ML estimates for known or invented materials (not calculations):

ML-DD-RSH-CAM with spin-orbit coupling predicts that Ga(HF2)F2 (P21/m) has a predicted bandgap of 11.26 eV.
ML-DFT-HSE06 predicts that monoclinic lanthanum vanadium oxide LaV$_3$O$_6$ (No. 14) has a predicted bandgap of 2.51 eV.
ML-DFT-HSE06 gives orthorhombic Ru$_3$S$_5$F$_2$ (No. 29) a predicted bandgap of 1.34 eV.
ML-DFT-HSE06 gives orthorhombic yttrium iridium nitride YIrN$_2$ (No. 47) a predicted bandgap of 0.00 eV.
ML-DFT-HSE06 gives monoclinic PtTeSe$_4$ (No. 12) a predicted bandgap of 0.15 eV.
ML-DFT-HSE06 gives hexagonal Ag$_3$As$_2$O$_6$ (No. 193) a predicted bandgap of 0.00 eV.
ML-DFT-HSE06 predicts that tetragonal barium magnesium oxide BaMgO$_2$ (No. 129) has a predicted bandgap of 4.15 eV.
ML-DFT-HSE06 predicts that rhombohedral B$_3$P$_2$S (No. 166) has a predicted bandgap of 1.93 eV.
ML-DFT-HSE06 predicts that cubic lithium manganese telluride LiMnTe$_2$ (No. 227) has a predicted bandgap of 0.00 eV.
ML-DFT-HSE06 gives hexagonal vanadium indium gallium oxide V$_2$InGaO$_8$ (No. 182) a predicted bandgap of 4.44 eV.
ML-DFT-HSE06 predicts that Mg2SnCl6 (P21) has a predicted bandgap of 4.42 eV.
ML-GW (G0W0 from r2SCAN) gives monoclinic antimony pentaselenide (No. 9) a predicted bandgap of 1.82 eV.